Approximate values: calculated results with some random noise added.

Evaluating the migration barrier along [0 0 1] for interstitial vanadium diffusion in Hf1 O2 (Pca2_1, orthorhombic, polar orthorhombic, q = +5) with approximate r2SCAN gives about 2.02 eV.
As for vacancy-assisted diffusion of substitutional chlorine on sulfur sites in S1 Zn1 (F-43m, cubic, zinc-blende, q = +3) (remark: The guest and the vacancy have formal charges of one sign, so they may repel, and be kept together only by the definition), the migration barrier for 3D percolation with approximate HSE06 comes out at 1.09 eV.
Method: approximate HSE06; property: impurity energy at the interface relative to the Ge interior; structure: GaAs on Ge(001) with C incorporated on Ge sites at the interface (1.55 x 10^14 cm^-2); value: about -0.35 eV.
Q: What is the approximate HSE06 pairing energy for Fermi energy at mid-gap (positive if bound) for F on O's site next to interstitial O in HfO2 (Pca21) (remark: F_O–O_i(-1) has rearranged away from the named sites)? A: 0.90 eV.
As for Mg0.1875Zn0.8125O/ZnO on ZnO(10−10), the conduction band offset ΔE_c (positive if lower in Mg0.1875Zn0.8125O) with approximate HSE06+SOC comes out at -0.2 eV.
The short answer is that the approximate HSE06 partitioning energy (bulk In0.25Ga0.75N minus bulk GaN) for C_N at the In0.25Ga0.75N/GaN(0001) interface (2.85 x 10^14 cm^-2) is about -0.18 eV.
Method: approximate HSE06; property: pairing energy for Fermi energy at the conduction band edge (positive if bound); structure: N on S's site next to interstitial H in 2H-WS2 (P63/mmc); value: 2.4 eV.
The ΔE relative to the closest pair (lowest found, q = +4, d = 3.99 Å) that approximate r2SCAN assigns to an oxygen divacancy in bixbyite Sc2O3 is about -0.26 eV.
This section concerns O as an interstitial at the interface of GaAs on Ge(001) (0.78×10¹⁴ per cm²) (remark: a nearly equal site gives another shift), whose segregation energy E_seg from the GaAs interior in approximate r2SCAN is -0.51 eV.
Approximate HSE06+SOC puts the n-SBH change for Si0.5Ge0.5 contacted by amorphous Ti0.50(Si,Ge)0.50 (sample 6) with As in place of Ge at site 3 of plane 4 (neighboring atoms: 1 Ge, 3 Si) at -0.71 eV.
Our approximate r2SCAN estimate of the E(5+/3+) - E_VBM for sulfur on the oxygen site paired with the gallium self-interstitial in β-Ga2O3 (C2/m, monoclinic) (remark: S_O–Ga_i(+5) may not be converged; S_O–Ga_i(+3) may not be converged) is about 0.4 eV.
According to approximate r2SCAN (VASP, unrelaxed), the n-SBH change for Se for Si in plane 1 (site 2, with 2 Ti and 3 Si as neighbours) at a contact of amorphous Ti0.50Si0.50 on Si, sample 13 equals about -0.29 eV.
Evaluating the impurity energy in bulk germanium relative to bulk silicon for In in place of Ge or Si at the interface of Ge on Si(111) (1.95×10¹⁴ per cm²) with approximate HSE06 gives about -0.42 eV.
